Surrogate-model predictions

P-3m1 Ag2F(01-11) on P213 CoSi(100) was studied in ML-r2SCAN+rVV10, where its interface separation energy equals 2 J/m^2.
a NbB2(0001) (P6/mmm)/CoSn2(110) (I4/mcm) junction was studied in ML-r2SCAN+rVV10, where its interface separation energy equals 3.7 J/m^2.
a Fe(110) (Im-3m)/TaB(111) (Cmcm) junction was studied in ML-r2SCAN+rVV10, where its interface separation energy equals 4.4 J/m^2.
P6/mmm HfB2(11-20) on I-42d CaGeN2(001) was studied in ML-r2SCAN+rVV10 (remark: this method failed a lab check: work of separation), where its interface separation energy equals 3.5 J/m^2.
Within ML-r2SCAN+rVV10, an InGaP2(112) (P-4m2) [zincblende (110)]/Cu2S(101) (P4_32_12) junction is found to have an interface separation energy of 1 J/m^2.
Within ML-r2SCAN+rVV10, a V3Ge(100) (Pm-3n)/Pt3Ge(101) (I4/mcm) junction is found to have an interface separation energy of 4.2 J/m^2.
Within ML-r2SCAN+rVV10, a Cu3Sn(001) (Pmmn)/CuAu3(100) (Pm-3m) junction is found to have an interface separation energy of 2.5 J/m^2.
Within ML-r2SCAN+rVV10, a ScSi(001) (Cmcm)/GaGeTe(0001) (R-3m) junction (remark: this method failed a lab check: work of separation) is found to have an interface separation energy of 0.5 J/m^2.
Pm-3m Ti3AlC(100) on C2/m Ni3Sn4(100) was studied in ML-r2SCAN+rVV10, where its interface separation energy equals 3.1 J/m^2.
a ZrRh3(111) (Pm-3m)/Li2Te(111) (Fm-3m) junction was studied in ML-r2SCAN+rVV10 (remark: this method failed a lab check: work of separation), where its interface separation energy equals 1.2 J/m^2.
Within ML-r2SCAN+rVV10, a PtIn2(110) (Fm-3m)/Co(0001) (P6_3/mmc) junction is found to have an interface separation energy of 2.7 J/m^2.
Within ML-r2SCAN+rVV10, a CuI(110) (F-43m)/Pb2OClF(001) (Cmme) junction is found to have an interface separation energy of 0.3 J/m^2.
an InBO3(10-11) (R-3c)/ZnSiN2(010) (Pna2_1) junction was studied in ML-r2SCAN+rVV10, where its interface separation energy equals 1.7 J/m^2.
Within ML-r2SCAN+rVV10, a MoP2(010) (Cmc2_1)/TaB2(10-11) (P6/mmm) junction is found to have an interface separation energy of 1.5 J/m^2.
Within ML-r2SCAN+rVV10, a Ru(0001) coating on S-terminated Ti2SC(0001) (remark: this method has passed no lab check, and failed one on pairs that react) is found to have a work of interfacial separation per unit area of 2.5 J/m^2.
Within ML-r2SCAN+rVV10, Ag(001) on Ga2O3(11−20) (corundum structure) (remark: this method failed a lab check: a work of adhesion's change between two substrates) is found to have a work of interfacial separation per unit area of 1.1 J/m^2.
Within ML-r2SCAN+rVV10, a Cu(111) (Fm-3m)/Sn(110) (I4_1/amd) junction is found to have an interface separation energy of 2.1 J/m^2.
a CoGa(111) (Pm-3m)/RbHoSe2(0001) (R-3m) junction was studied in ML-r2SCAN+rVV10 (remark: this method failed a lab check: work of separation), where its interface separation energy equals 0.5 J/m^2.
Within ML-r2SCAN+rVV10, a ZnTe(111)A (F-43m)/CuPN2(100) (I-42d) junction is found to have an interface separation energy of 1.4 J/m^2.
Within ML-r2SCAN+rVV10, a Fe3O4(110) (Fd-3m)/SrSnO3(001) (Pnma) junction (remark: this method failed a lab check: work of separation) is found to have an interface separation energy of 2.7 J/m^2.
Within ML-r2SCAN+rVV10, a TiGa3(001) (I4/mmm)/InSbS3(001) (Pnma) junction (remark: this method failed a lab check: work of separation) is found to have an interface separation energy of 1.5 J/m^2.
an Y2C3(100) (I-43d)/KMgH3(100) (Pm-3m) junction was studied in ML-r2SCAN+rVV10 (remark: this method failed a lab check: work of separation), where its interface separation energy equals 0.8 J/m^2.
a Ti3O(0001) (P-31c)/CaMg2As2(0001) (P-3m1) junction was studied in ML-r2SCAN+rVV10 (remark: this method failed a lab check: work of separation), where its interface separation energy equals 1.7 J/m^2.
a CoSi(100) (P2_13)/Sc3InN(110) (Pm-3m) junction was studied in ML-r2SCAN+rVV10, where its interface separation energy equals 2.8 J/m^2.